Estimated by a model fitted to DFT

| crystal | space group | system | theory | result |
|---|---|---|---|---|
| B4 ZnO | - | I–Re defect pair (I_O–Re_Zn) | ML-predicted HSE06 | E_bind (I_O[+1] + Re_Zn[+1] + e⁻ → (I_O-Re_Zn)[+1], energy released on pairing) -0.29 eV |
| baddeleyite-type HfO2 | - | Ta–Li defect pair (Ta_Hf–Li_i) | estimated HSE06 | E_bind (neutral pair from neutral constituents, energy released on pairing) 0.82 eV |
| rhombohedral LaAlO3 | R-3c | S on O's site next to interstitial H | surrogate HSE06 | E_bind (S_O[0] + H_i[+1] → (S_O-H_i)[+1], energy released on pairing) 0.37 eV |
| zinc-blende SiC | - | Ge–S defect pair (Ge_Si–S_C) | ML-estimated HSE06 | E_bind (n-type limit, EF = Ec, energy released on pairing) -0.09 eV |
| zinc-blende Si0.5Ge0.5 | - | F–Zn defect pair (F_Si–Zn_Ge), ordered alloy | surrogate HSE06 | E_bind (p-type limit, EF = Ev, energy released on pairing) 2.68 eV |
| wurtzite GaN | #186 | P–Mn defect pair (P_N–Mn_i) | ML-estimated HSE06 | E_bind (P_N[0] + Mn_i[+2] → (P_N-Mn_i)[+2], energy released on pairing) 0.33 eV |
| zinc-blende BN | - | Li–Re defect pair (Li_B–Re_B) | estimated HSE06 | E_bind (n-type limit, EF = Ec, energy released on pairing) -0.12 eV |
| α-quartz SiO2 | #154 | C–P defect pair (C_O–P_O) | ML-predicted HSE06 | E_bind (C_O[0] + P_O[0] → (C_O-P_O)[0], energy released on pairing) 3.02 eV |
| bixbyite In2O3 | Ia-3 | Al on In's site next to Sr on In's site | ML-predicted HSE06 | E_bind (Al_In[0] + Sr_In[-1] → (Al_In-Sr_In)[-1], energy released on pairing) 0.18 eV |
| wurtzite AlN | #186 | Mn–Li defect pair (Mn_Al–Li_i) | ML-estimated HSE06 | E_bind (p-type limit, EF = Ev, energy released on pairing) -1.07 eV |
| zinc-blende GaAs | #216 | F–P defect pair (F_As–P_As) | ML-HSE06 | E_bind (neutral pair from neutral constituents, energy released on pairing) 0.34 eV |
| monoclinic ZrO2 | P21/c | La on Zr's site next to interstitial Ni | surrogate HSE06 | E_bind (La_Zr[0] + Ni_i[+3] → (La_Zr-Ni_i)[+3], energy released on pairing) 0.5 eV |
| diamond cubic Si | #227 | Fe–N defect pair (Fe_i–N_i) | ML-predicted HSE06 | E_bind (neutral pair from neutral constituents, energy released on pairing) 1.46 eV |
| HfSiO4 | #141 | La–Na defect pair (La_Hf–Na_Hf) | surrogate HSE06 | E_bind (La_Hf[-1] + Na_Hf[0] → (La_Hf-Na_Hf)[-1], energy released on pairing) 0.38 eV |
| zinc-blende InP | #216 | As–Mo defect pair (As_In–Mo_In) | surrogate HSE06 | E_bind (As_In[+1] + Mo_In[+1] → (As_In-Mo_In)[+2], energy released on pairing) 0.07 eV |
| MgO | #225 | As–Cu defect pair (As_Mg–Cu_Mg) | ML-estimated HSE06 | E_bind (As_Mg[+2] + Cu_Mg[0] → (As_Mg-Cu_Mg)[+2], energy released on pairing) 0.59 eV |